Wherever a method is named below, the value is a machine-learned estimate of what it would give, not a calculation or measurement. Some random noise has been added.

For the first-neighbour pair formed by substitutional Cd on the Ge site and a single H atom replacing Si in SiGe (F-43m), the neutral binding energy (referenced to the two isolated neutral defects, positive if pairing is favoured) at the surrogate HSE06 level of theory is 1.8 eV.
For a system consisting of the Mg_Ge substitutional defect immediately neighbouring the V_Si defect in SiGe, the surrogate HSE06 neutral-pair binding energy (positive when the pair is more stable than its separate neutral parts) is 2.4 eV.
Note on an extra W atom between lattice sites attached to the dopant-decorated vacancy P4V in Ge: incremental binding energy (separate cluster and interstitial minus the combined complex, all neutral) with surrogate HSE06 is 3.1 eV.
The surrogate HSE06 functional places the interstitial trapping energy (energy before capture minus energy after, neutral charge states throughout) for the complex formed when one Al atom in an interstitial position joins the vacancy-centred Be4V cluster in silicon at 2.45 eV.
The surrogate HSE06 result for the binding energy (separated minus paired, all defects neutral) of Li on a host lattice site immediately neighbouring Se on the Ge sublattice in germanium is about 2.6 eV.
The pairwise binding energy that surrogate HSE06 assigns to substitutional Mn on the Si site directly beside a single Co atom replacing Ge in SiGe (remark: all defects neutral) is 0.8 eV.
Estimated interstitial detachment energy (cost of moving the added interstitial far from the cluster, all species neutral) for one Ta atom in an interstitial position added to the PV cluster in germanium (surrogate HSE06): 3.6 eV.
In the surrogate HSE06 description of the Mn_i defect added to a cluster of three Se substituted next to a vacancy in germanium, the neutral-interstitial binding energy is 2.0 eV.
If you need the incremental binding energy (separate cluster and interstitial minus the combined complex, all neutral) for a vacancy with four Se on neighbouring lattice sites in Ge with Pd at an interstitial site attached, surrogate HSE06 gives 0.9 eV.
Result for the Zn_Ge substitutional defect with an extra Pd atom between lattice sites as its nearest neighbour in SiGe, ordered as zinc blende (the real alloy is random), surrogate HSE06 level, binding energy (drop in energy from two distant neutral defects to one neutral pair): 1.6 eV.
For Ag at an interstitial site trapped by a vacant site bordered by three Ge in substitutional positions in Si, surrogate HSE06 gives the trapping energy (energy released when the neutral cluster binds one more neutral interstitial) as 4.18 eV.
